Estimates for ideal, clean interfaces

- I4/mmm NbGa3(101) on Cmc21 WP2(010): ML-r²SCAN+rVV10 work of separation (WoS) 2.8 J m-2
- P-62m TaN(10-10) on P63mc BeO(10-10): ML-r²SCAN+rVV10 (remark: this method failed a lab check: work of separation) work of separation (WoS) 1.5 J m-2
- tetragonal scandium vanadate (101) with a hexagonal Zr5Al3C (10-10) overlayer: ML-r²SCAN+rVV10 (remark: this method failed a lab check: work of separation) work of separation (WoS) 1.9 J m-2
- tetragonal tin monoxide (001) with a cubic strontium sulfide (100) overlayer: ML-r²SCAN+rVV10 work of separation (WoS) 0.3 J m-2
- P4/mmm NbRu(101) on Cmcm HfGe2(001): ML-r²SCAN+rVV10 work of separation (WoS) 3.8 J m-2
- orthorhombic vanadium monoboride (001) with an α-Ti3SiC2 (10-12) overlayer: ML-r²SCAN+rVV10 work of separation (WoS) 4.1 J m-2
- orthorhombic dicalcium silicide (100) with a cubic ZrRu (110) overlayer: ML-r²SCAN+rVV10 (remark: this method failed a lab check: work of separation) work of separation (WoS) 1.7 J m-2
- rhombohedral RbPrSe2 (10-14) with a rhombohedral LaCuO3 (11-20) overlayer: ML-r²SCAN+rVV10 (remark: this method failed a lab check: work of separation) work of separation (WoS) 1.4 J m-2
- cubic cesium hexafluorogermanate (111) with a rhombohedral PdCoO2 (01-12) overlayer: ML-r²SCAN+rVV10 (remark: this method failed a lab check: work of separation) work of separation (WoS) 0.3 J m-2
- Fm-3m NiSi2(111) on P63/mmc MoS2(0001): ML-r²SCAN+rVV10 (remark: this method failed a lab check: work of separation) work of separation (WoS) 0.4 J m-2
- cubic HfW2 (111) with a hexagonal tantalum disilicide (10-11) overlayer: ML-r²SCAN+rVV10 work of separation (WoS) 4.8 J m-2
- orthorhombic Ba3P4 (010) with a fcc gold (110) overlayer: ML-r²SCAN+rVV10 (remark: this method failed a lab check: work of separation) work of separation (WoS) 1.5 J m-2
- Pm-3m ScAl3(111) on P-6m2 NbN(10-12): ML-r²SCAN+rVV10 work of separation (WoS) 3.3 J m-2
- tetragonal dititanium nitride (210) with a tetragonal MnIr (110) overlayer: ML-r²SCAN+rVV10 work of separation (WoS) 4.2 J m-2
- orthorhombic Ru5Si3 (010) with a tetragonal molybdenum dioxide (100) overlayer: ML-r²SCAN+rVV10 work of separation (WoS) 1.5 J m-2
- trigonal silica (10-11) with a trigonal germanium dioxide (10-11) overlayer: ML-r²SCAN+rVV10 work of separation (WoS) 3.5 J m-2